Estimates, from a fitted model

ML-estimated incompressibility [GPa]:
Cs₃FeCl₅ is 15.9
Pr₂V₂Co₈Ni₇P₈ is 176
Er2Se0.1S0.9O2 is 127
BaRuO₃.₉₂S₀.₀₈ is 66
SrRu₂ [Fd3̄m] is 122
Al₂I₃ is 11.9
Ca2CrMoO6 is 166
Eu₀.₂₅Sr₀.₇₅ [Im3̄m] is 11.9
La₃Zr₂Se₄Cl₃₃ is 12.7
ScIO is 39.8
Sm₂Hf₂O₇ is 175
Cd2Ge [Fm-3m] is 59
Rh₀.₉₇Co₀.₀₃ is 270
Hf2Al2NiO8 is 194
ZnH4SO6 is 39.4
CaP₁₂Ru₄ is 172
Cs₅In₃Se₇ is 16.9
YIn₁₂Ir₄ is 100
NbRhN is 278
La2Si4N6C is 158
Ta₂O is 271
Ti₃Si₀.₄Ge₀.₆C₂ [P6₃/mmc] is 174
NdSb₀.₇Se₁.₃ is 68
CdC₂N₁.₉₂B₀.₀₈ is 18.8